All values below are estimates from a machine-learned model of what the named method would give, not calculations or measurements. Some random noise has been added.

The ML-estimated HSE06 prediction for the interstitial trapping energy (energy before capture minus energy after, neutral charge states throughout) of the AlV cluster in Ge (Fd-3m) after capturing an interstitial S atom is 3.9 eV.
Within ML-estimated HSE06, the pair binding energy (energy of the isolated neutral defects minus that of the neutral pair) for the C-on-Ge substitution directly beside the Pd_Si substitutional defect in SiGe, ordered as zinc blende (the real alloy is random) comes to about 0.9 eV.
Checked the ML-estimated HSE06 defect-pair binding energy (all species neutral, positive for attraction) for Be substituting for Si and O at a site normally held by Si side by side in Si and got 2.14 eV.
Within ML-estimated HSE06, the pair stabilization energy (energy saved by combining two neutral defects into a neutral complex) for a single P atom replacing Si next to the Cu-on-Si substitution in SiGe, ordered as zinc blende (the real alloy is random) comes to 1.3 eV.
Evaluating the binding energy (drop in energy from two distant neutral defects to one neutral pair) for the nearest-neighbour configuration of a single Na interstitial and substitutional Sc on the Si site in SiGe with ML-estimated HSE06 gives 1.4 eV.
According to ML-estimated HSE06, the neutral-pair binding energy (positive when the pair is more stable than its separate neutral parts) for an interstitial N atom in the first coordination shell of Na at an interstitial site in SiGe equals about 1.1 eV.
The ML-estimated HSE06 number for the binding energy (separated minus paired, all defects neutral) of the O interstitial and Ag at an interstitial site side by side in silicon is 0.2 eV.
Based on ML-estimated HSE06, the pair binding energy for the Pd_Ge substitutional defect paired with substitutional Cu on the Ge site at nearest-neighbour distance in SiGe (F-43m) (remark: all defects neutral) is estimated at 0.3 eV.
The ML-estimated HSE06 result for the pair binding strength (energy by which the neutral pair lies below its separate neutral constituents) of Ge containing the Pd_i defect and W at a site normally held by Ge as nearest neighbours is 1.0 eV.
In ML-estimated HSE06, the pair binding strength (energy by which the neutral pair lies below its separate neutral constituents) associated with the Pt_i defect immediately neighbouring Mn at an interstitial site in SiGe, ordered as zinc blende (the real alloy is random) is 1.0 eV.
Q: What is the ML-estimated HSE06 total binding energy (fully separated minus clustered, neutral charge states throughout) for a complex of one vacancy and one C and two Be on adjoining lattice sites in silicon? A: about 3.39 eV.
